Machine-learning estimates, not calculations

Within ML-predicted r2SCAN+rVV10, dimolybdenum boride (101) (I4/mcm)/magnesium sulfide (100) (Fm-3m) (remark: this method failed a lab check: work of separation) is found to have a work of separation (WoS) of 1.89 J m-2.